ML-r2SCAN+rVV10 gives CaSO3 (2L) (remark: this method failed a lab check) a work of separation of 0.30 J/m².
ML-r2SCAN+rVV10 with HSE06 band edges predicts that a film of F-43m InAs (100) on Pm-3m KMgH3 (110) has a valence offset (film less substrate) of 2.1 eV.
ML-DFT (r2SCAN) predicts that V3Mn4Co in P4/mmm, tetragonal has a bulk modulus of 109 GPa.
ML-r2SCAN with hybrid band edges predicts that a-Al0.9Zr0.1O1.55 on a Ge7Sn substrate (remark: a learned potential made the glass; this method failed a lab check) has an electron barrier of 3.3 eV.
ML-r2SCAN with HSE06's shift predicts that Si0.7Ta0.21W0.09O1.311N0.589 glass (remark: a learned potential made the glass; this method failed a lab check) has a predicted Tauc gap of 3.7 eV.
ML-DFT (r2SCAN) gives the (010) surface plane of ScIn8(PF6)7F6 in P1, triclinic a surface energy of 0.1 J/m².
ML-r2SCAN with hybrid band edges predicts that amorphous B0.6Ba0.4O1.3 on 4H-SiC (remark: a learned potential made the glass; this method failed a lab check) has an electron barrier of 1.0 eV.
ML-DFT (r2SCAN) predicts that Ge3IrSn2 in P4/mmm, tetragonal has a predicted band gap of 0.0 eV.
ML-hybrid DFT (HSE06) gives La6AgSn3PS15 in P2/m an energy of formation of -1.5 eV per atom.
ML-HSE06 + spin-orbit coupling gives an Al0.1875Ga0.8125As/MgS0.8125Se0.1875 heterostructure on a (001) GaAs substrate (remark: this method failed a lab check) an electron barrier from the first layer into the second of 0.3 eV.
ML-r2SCAN+rVV10 predicts that the (10-3) surface plane of C7H11N3O4 in P2_1, monoclinic has an ionization potential of 5.9 eV.
ML-r2SCAN with HSE06 band edges predicts that N_S in zinc monosulfide in P3m1, trigonal (in the growth that favours it most) (remark: further charges may be stable) has a formation energy with Fermi level in mid gap of 1.5 eV.